# Properties predicted by machine learning for real and hypothetical materials (not simulated directly)

Calculations on Y3CrPd12 [P4/mmm, #123] with ML-r2SCAN yield a plasma frequency of 3.3 eV. With ML-r²SCAN+U, we obtain for Cs2UW3O12 [P2/m] a plasma frequency of 1.8 eV. With ML-r2SCAN, we obtain for SrGaSn5 [P1, #1] a plasma frequency of 3.7 eV. With ML-r²SCAN+rVV10, we obtain for ThIrCl [P42/mnm, #136] a plasma frequency of 2.1 eV. Calculations on Mn3ZnN [P21/m, #11] with ML-r2SCAN yield a plasma frequency of 2.1 eV. With ML-r²SCAN+rVV10, we obtain for La6As2PS3 [C2/m] a plasma frequency of 3.9 eV. With ML-r²SCAN+rVV10, we obtain for BaPt6Te8 [R-3] a plasma frequency of 2.2 eV. With ML-r2SCAN, we obtain for Li8Sc6CdFe3Rh3 [P1, #1] a plasma frequency of 2.1 eV. With ML-r2SCAN, we obtain for Sc3AgAu [Cmcm, #63] a plasma frequency of 3.1 eV. With ML-r2SCAN, we obtain for Ta3Nb2W3 [Immm, #71] a plasma frequency of 6.8 eV. Calculations on Sc7Ta35Ti3Mn [R-3m] with ML-r2SCAN yield a plasma frequency of 2.8 eV. Calculations on Sc3Cr4AgB2Ir6 [C2/m, #12] with ML-r2SCAN yield a plasma frequency of 1.8 eV. With ML-r2SCAN, we obtain for Al2Zn6Sn3 [P-62m] a plasma frequency of 5.5 eV. With ML-r2SCAN, we obtain for Ta2Mn4CoRuN8 [P1, #1] a plasma frequency of 1.3 eV. Calculations on RuRh2InB [P4/mmm, #123] with ML-r2SCAN yield a plasma frequency of 3.2 eV. With ML-r2SCAN, we obtain for Y2Rh3IrLa4 [P-4m2, #115] a plasma frequency of 3.2 eV. Calculations on CuAu3Ga2 [Pmc21] with ML-r2SCAN yield a plasma frequency of 5.9 eV. With ML-r2SCAN, we obtain for LaHfMgZn22Ag [C2/m] a plasma frequency of 4.3 eV. With ML-r2SCAN, we obtain for Sr4GaRu [C2/c, #15] a plasma frequency of 2.1 eV. With ML-r²SCAN+rVV10, we obtain for Zr4Cd2N [Fd-3m] a plasma frequency of 1.8 eV. Calculations on Ca2YPt2 [P4/mbm, #127] with ML-r2SCAN yield a plasma frequency of 2.9 eV. With ML-r2SCAN, we obtain for ThNi2B2 [I4/mmm] a plasma frequency of 5.0 eV. Calculations on Gd2Mg3Ni2 [Cmmm] with ML-r2SCAN yield a plasma frequency of 3.7 eV. With ML-r2SCAN, we obtain for Pt4Cu3As [I4/mmm, #139] a plasma frequency of 5.0 eV.